SiGe (Ge fraction 0.03125)/Ge heterojunction (substrate: InP(110)) / ML-HSE06+SOC (remark: this method failed a lab check) / hole barrier from the first layer into the second layer -0.5 eV
AlGaSb (Al fraction 0.875)/In0.8125Al0.0625Ga0.125As0.9375Sb0.0625 heterojunction (substrate: GaSb(001)) / ML-HSE06+SOC (remark: this method failed a lab check) / hole barrier from the first layer into the second layer 0.2 eV
GaAsSb (Sb fraction 0.625)/MgSe heterojunction (substrate: GaSb(110)) / ML-HSE06+SOC (remark: this method failed a lab check) / hole barrier from the first layer into the second layer 2.3 eV
AlGaSb (Al fraction 0.5625)/In0.8125Al0.1875As0.9375P0.0625 heterojunction (substrate: InP(110)) / ML-HSE06+SOC (remark: this method failed a lab check) / hole barrier from the first layer into the second layer 0.7 eV